Neural-network predictions for possibly hypothetical materials.

| Crystal | Symmetry | Case | Functional | Remark | Result |
|---|---|---|---|---|---|
| FPd2Bi2 | P2_1/m, No. 11 | - | ML-r2SCAN+rVV10 | - | formation energy per atom -0.69 eV/atom |
| CoMgK2F6 | P4/mmm, No. 123 | migration of the F interstitial, ion charge: -1, path: the easiest | ML-HSE06 on a learned potential's paths | - | barrier height for migration 0.15 eV |
| interface between NiAl (110) and LiYF4 (101) | - | - | ML-r2SCAN+rVV10 | this method failed a lab check | work of separation 0.48 J m-2 |
| MgTe (magnesium telluride) | P6_3/mmc, No. 194 | Bi substituting for Te (Bi_Te), in the growth regime where the defect forms most readily | ML-r2SCAN+rVV10 with HSE06 band edges | further charges may be stable | formation energy with the Fermi level at midgap 0.88 eV |